According to an ML model of an optimally tuned hybrid with spin-orbit coupling, La1 Mg3 N3 (P-1) has an estimated band gap of 2.61 eV.

At the ML-DFT-HSE06 level, F6 Pb1 Tc1 (R-3) shows an estimated band gap of 4.18 eV.

At the ML-DFT-HSE06 level, F5 La1 O1 Zn2 (Cmmm) shows an estimated band gap of 5.12 eV.

At the ML-DFT-HSE06 level, C8H8N2F2 (C2/m) shows an estimated band gap of 4.85 eV.